Machine-learning estimates, not calculations

Compound  Theory  Remark  Work of separation [J/m²]
film of tetragonal calcium hydride iodide (001) on orthorhombic dicalcium germanide (001)  ML-predicted r2SCAN+rVV10  -  0.3
Pm-3m PrCd(110) on Fd-3m PrPt2(110)  ML-predicted r2SCAN+rVV10  -  2.8
film of monoclinic Pt3Si (11-1) on hexagonal tungsten diselenide (0001)  ML-predicted r2SCAN+rVV10  this method failed a lab check: work of separation  1.1
film of CsCl-type TbZn (110) on hcp lutetium (10-10)  ML-predicted r2SCAN+rVV10  -  2.4
Au(111) on NbN(110) (rock salt structure)  ML-predicted r2SCAN+rVV10  this method has passed no lab check, and failed one on pairs that react  2.7
P4/nmm ZrS(001) on Im-3m Cr(100)  ML-predicted r2SCAN+rVV10  -  1.5
film of hexagonal LaZn5 (11-21) on cubic boron arsenide (100)  ML-predicted r2SCAN+rVV10  this method failed a lab check: work of separation  2.2
film of hexagonal nickel antimonide (10-11) on trigonal magnesium bromide (0001)  ML-predicted r2SCAN+rVV10  this method failed a lab check: work of separation  0.4